Machine-learning estimates

ML-r²SCAN run on amorphous Fe81P11Ga8 (remark: a learned potential made the glass) finished: ρ = 7.38 g/cm³
ML-r²SCAN+rVV10 run on amorphous Si29As12Se54Te5 (remark: a learned potential made the glass) finished: ρ = 3.52 g/cm³